These calculated values have been blurred a little, so none is exact

## monoclinic HfO2, nearest-neighbour configuration of the S_O substitutional defect and W at a site normally held by Hf
approximate HSE06 results
remark: a level of S_O–W_Hf may be missing
ε(+2/+1) referenced to the valence band edge: 2.7 eV